Learned estimates of DFT results for known or invented materials:

Compound, Space group, System, Functional, Remark, Result
amorphous NdScO3 on GaN, -, -, ML-r²SCAN with hybrid band edges, a learned potential made the glass; this method failed a lab check; 4f levels left out, CBO (NdScO3 minus GaN) 1.57 eV
Cs15Li3Ti4Te2O21, P1, (-111) surface plane, ML-r2SCAN, -, surface formation energy 0.27 J m⁻²
Ba2LaMgB4Pd2, P3m1, -, ML-HSE06, -, estimated band-gap energy 0.00 eV
Cu2CaSnSe2S2, C2, beryllium interstitial, "an ML model of the study of a defect (r²SCAN, against HSE06's band edges)", further charges may be stable, defect formation enthalpy at mid-gap E_F under the growth conditions most favourable to the defect 2.43 eV
BiGa2I3, I4/mmm, -, ML-r²SCAN+rVV10, -, valence-band hole effective mass 0.254 m₀
Ag(001)/MgAl2O4(001) interface, -, -, ML-r²SCAN+rVV10 with HSE06 band edges, -, φ_Bn 3.04 eV
Al0.875Ga0.125Sb–Al0.0625Ga0.9375As0.3125Sb0.6875 heterointerface grown on GaSb(001), -, -, ML-HSE06 + spin-orbit coupling, this method failed a lab check, valence band offset ΔE_v (positive if lower in Al0.0625Ga0.9375As0.3125Sb0.6875) -0.31 eV
Tl2BeGeTe4, Pna21, -, ML-r²SCAN+rVV10, -, estimated band-gap energy 0.68 eV
FeNF2, C2/m, "(401) surface plane, from the bulk band edges", ML-r²SCAN+U+rVV10, -, ionization energy 6.23 eV
"melt-quenched amorphous TiNO (atomic ratio Ti:N:O = 24:61:15, 2.818 g/cm3)", -, -, ML-r²SCAN+rVV10, a learned potential made the glass, energy of formation ΔE_f -1.06 eV atom⁻¹
CeTh2Se6, P63/mmc, -, ML-r²SCAN and r²SCAN+rVV10, -, total (electronic + ionic) dielectric constant 24.3
CaLa7Y6In7Ag, Immm, -, ML-r2SCAN, -, bulk modulus K 47.3 GPa